# Predictions of a model fitted to DFT for real and hypothetical materials (not first-principles results)

Within ML-DFT (PBEsol), Ta5N3 in #72 is found to have an electron-phonon resistivity at 300 K of 40.0 micro-ohm cm. Within ML-r2SCAN meta-GGA, RhPdSn in #62 is found to have an electron-phonon resistivity at 300 K of 27.4 micro-ohm cm. Ca2IrCd in #11 was studied in ML-r2SCAN meta-GGA, where its electron-phonon resistivity at 300 K equals 23.6 micro-ohm cm. Ta8Cu12Sn3Rh13 in Cmc21 was studied in ML-PBEsol+SOC, where its electron-phonon resistivity at 300 K equals 63 micro-ohm cm. Within ML-r2SCAN meta-GGA, Li2NdCuBi in #129 is found to have an electron-phonon resistivity at 300 K of 43.0 micro-ohm cm. Ni14AlAs in P4/nmm was studied in ML-r2SCAN meta-GGA, where its electron-phonon resistivity at 300 K equals 14.5 micro-ohm cm. Within ML-r2SCAN meta-GGA, V3AuC2 in P2/m is found to have an electron-phonon resistivity at 300 K of 40.2 micro-ohm cm. HfTi2As3 in #189 was studied in ML-r2SCAN meta-GGA, where its electron-phonon resistivity at 300 K equals 46.1 micro-ohm cm.